Surrogate-model predictions

ML-predicted r²SCAN+rVV10 gives K$_3$P(10$\bar{1}$0) [P6$_3$/mmc]/FeP$_2$(010) [Pnnm] a work of separation of 0.7 J/m2.
ML-predicted r²SCAN+rVV10 gives Mg(0001) [P6$_3$/mmc]/BiFeO$_3$(11$\bar{2}$0) [R3c] (remark: this method failed a lab check: work of separation) a work of separation of 2.6 J/m2.
ML-predicted r²SCAN+rVV10 gives CuInS$_2$(110) [I$\bar{4}$2d]/MgF$_2$(100) [P4$_2$/mnm] a work of separation of 0.2 J/m2.
ML-predicted r²SCAN+rVV10 gives P4/mmm FeNi(101) on P63mc GaN(10-10) (remark: this method failed a lab check: work of separation) a work of separation of 2.4 J/m2.
ML-predicted r²SCAN+rVV10 gives Th$_2$N$_2$Te(103) [I4/mmm]/Mg$_3$Sb$_2$(0001) [P$\bar{3}$m1] a work of separation of 1.1 J/m2.
ML-predicted r²SCAN+rVV10 predicts that CuSe$_2$(001) [Pnnm]/TaP(101) [I4$_1$md] has a work of separation of 2.9 J/m2.
ML-predicted r²SCAN+rVV10 predicts that In(101) [I4/mmm]/BaBiO$_3$(111) [C2/m] (remark: this method failed a lab check: work of separation) has a work of separation of 1.6 J/m2.
ML-predicted r²SCAN+rVV10 gives P6/mmm SrPd5(0001) on I4/mmm NbPd3(001) a work of separation of 5.1 J/m2.
ML-predicted r²SCAN+rVV10 predicts that PrMg(100) [Pm$\bar{3}$m]/Bi$_2$Te$_2$Se(0001) [R$\bar{3}$m] (remark: this method failed a lab check: work of separation) has a work of separation of 1.9 J/m2.
ML-predicted r²SCAN+rVV10 gives Cr$_3$C(011) [Pnma]/LaNi$_2$(100) [Fd$\bar{3}$m] a work of separation of 3.6 J/m2.
ML-predicted r²SCAN+rVV10 predicts that Cmc21 MoP2(010) on P63/mmc Ti(10-11) has a work of separation of 4.7 J/m2.
ML-predicted r²SCAN+rVV10 gives LuRh$_2$(110) [Fd$\bar{3}$m]/CdTe(110) [F$\bar{4}$3m] (remark: this method failed a lab check: work of separation) a work of separation of 1.8 J/m2.